Q: What does ML-r2SCAN+rVV10 give for amorphous Si91Zr6La3 oxide (remark: a learned potential made the glass)?
A: The density is 2.49 g/cm³.

Task: estimate the ML-DFT (r2SCAN) result for Lu$_{4}$Ra$_{2}$S$_{2}$O$_{13}$ (space group #81).
Answer: electronic permittivity 3.67

Q: What does ML-r2SCAN+rVV10 give for a neutral Te vacancy defect (v$_{Te}$) in Zr$_{2}$Te$_{5}$ (space group #194) (tellurium chemical potential at its upper limit)?
A: The defect formation energy is 1.22 eV.

Q: What does ML-r2SCAN+U give for Mo$_{2}$NiO$_{7}$ (space group #2)?
A: The predicted band gap is 2.44 eV.